crystal & theory & remark & work of separation [J/m²] \\
\hline
Fm-3m PbS(110) on Cmcm SnSe(111) & ML-r2SCAN+rVV10 & this method failed a lab check & 0.57 \\
hexagonal YSi$_2$ (10$\bar{1}$0)/mullite-type Bi$_2$Al$_4$O$_9$ (100), coincidence cell 2 & ML-r2SCAN+rVV10 & this method failed a lab check & 0.57 \\
cubic SrPd$_2$ (110)/cubic Ge (110) & ML-r2SCAN+rVV10 & this method failed a lab check & 2.43 \\
cubic HfW$_2$ (100)/body-centered cubic W (110) & ML-r2SCAN+rVV10 & this method failed a lab check & 5.64 \\
Fm-3m Cu(110) on I-42d AgAlTe2(110) & ML-r2SCAN+rVV10 & this method failed a lab check & 1.56 \\
Im-3m Li(110) on P63/m Ti3Se4(10-10) & ML-r2SCAN+rVV10 & this method failed a lab check & 1.51 \\
trigonal Ta$_2$C (0001)/orthorhombic NiGe (001) & ML-r2SCAN+rVV10 & this method failed a lab check & 3.95 \\
distorted antiperovskite Ca$_3$AsN (110)/cubic BaSnO$_3$ (110), coincidence cell 2 & ML-r2SCAN+rVV10 & this method failed a lab check & 1.52 \\